Provenance: each value below was estimated by a machine-learned model emulating the named method, and none was calculated or measured. Some random noise has been added.

For the Mo(110)/quartz-type SiO2(0001) stack with 7.3e14 atoms/cm² of B between the layers (remark: not checked against measurements), ML-r2SCAN gives the relaxed film-substrate work of separation as about 0.1 J/m2.
Our ML-r2SCAN+rVV10 estimate of the impurity-modified work of separation for an interface holding an amount of S equivalent to 1/2 ML between Pt(111) and PdCoO2(01-12) (delafossite structure) (remark: this method has passed no lab check, and failed one on pairs that react) is about 0.9 J/m².
Checked the ML-r2SCAN+rVV10 interfacial work of separation (both surfaces relaxed, impurity retained by the one that binds it more strongly) for a film of NiAl(110) on rhombohedral perovskite-type LaAlO3(10-10) with 1.3e15 Cl atoms per square centimetre at the interface (remark: this method failed a lab check: a work of adhesion's change between two substrates) and got 0.3 J/m2.
Evaluating the work of separation for the Cr(110)/α-MoB-type WB(112) interface after the addition of a sheet density of 5.2e14 F atoms per cm² (remark: this method has passed no lab check, and failed one on pairs that react) with ML-r2SCAN+rVV10 gives 1.9 J/m².
